Nb3C2P (#194) by ML-r2SCAN -> imaginary part of the interband dielectric function at 3 eV 12.8
YVS3 (#62) by ML-r2SCANh -> magnetic energy difference ΔE = E_other − E_FM (lowest-energy other order) 5 meV per magnetic atom
Hf(CO3)2 (Pa-3) by ML-r2SCAN -> cell volume per atom 13.6 Å^3/atom
MgPtAl5 (P4/mmm) by ML-r2SCAN -> bulk modulus B 93 GPa
BaHg8 (#26) by ML-r2SCAN -> Young's modulus of elasticity 17.8 GPa
VPt12Zn3 (P4/mmm) by ML-r2SCAN -> ρλ along the worst axis 19.5 ×10⁻¹⁶ Ω m²
KNb5Sb4Pb2O21 (#4) by ML-r2SCAN -> largest thin-film piezoelectric coefficient e_31,f 1.14 C/m2
ZrCa3Ni (Pm-3m) by ML-r2SCAN -> net magnetization 0.023 T